Predictions of a model fitted to DFT:

With ML-r2SCAN+U, we obtain for Na2Ac4CrW2O13 [P1] (at 300 K) a lattice thermal conductivity κl in the absence of isotopic disorder of 2.28 W/(m K). With ML-r2SCAN+rVV10 with HSE06 band edges, we obtain for cubic Cu(111)/SnSe(100) (Pnma), coincidence cell 2 (remark: this method failed a lab check) an n-type SBH of 0.24 eV. With ML-r2SCAN+rVV10 with HSE06 band edges, we obtain for monolayer Sb2Te3 on Ti3C2Cl2 (remark: this method failed a lab check) an n-type SBH of 0.16 eV. With ML-r2SCAN+D3, we obtain for Ga3Si10As18Se69 glass (at.%) (remark: a learned potential made the glass) a formation energy per atom of -0.15 eV atom⁻¹. With ML-DFT-r2SCAN, we obtain for Ag2Ga2GeS6 [P6_3/mmc, no. 194] an electron effective mass of 0.270 m_e. Calculations on the (110) surface of Y12Ni6Ge [Im-3] with ML-DFT-r2SCAN yield a work function φ of 3.30 eV. Calculations on amorphous Hf0.4Si0.6O2/1L-MoTe2 with ML-r2SCAN with hybrid band edges (remark: a learned potential made the glass; this method failed a lab check) yield a CBO (insulator − the semiconductor) of 2.03 eV. Calculations on an amorphous SiO2/HfO2 gate stack with 50% Na–50% W oxide dipole layer with ML-DFT-r2SCAN (remark: a learned potential made the glass; this method failed a lab check; the HfO2 is largely crystalline) yield a threshold-voltage change (ΔVTH) of -1.008 V. Calculations on HfSi on amorphous Al2O3 with 7 O/nm² between them with ML-DFT-r2SCAN (remark: a learned potential made the glass; this method failed a lab check) yield an effective work function (EWF) of 4.08 eV. With ML-DFT-r2SCAN, we obtain for Rb4Zn4Ge19 [P-43n] (temperature: 300) a direction-averaged phonon thermal conductivity of the isotopically pure crystal at 300 K from the Boltzmann transport equation with r2SCAN of 2.39 W/(m K). Calculations on amorphous Al54Sb40La6 oxide with ML-DFT-r2SCAN (remark: a learned potential made the glass) yield an estimated band gap including tail states of 3.06 eV. With ML-r2SCAN+rVV10 with HSE06 band edges, we obtain for 1L-SnSe2 supported on ZrSiSe (remark: this method failed a lab check) an n-type SBH of 0.21 eV.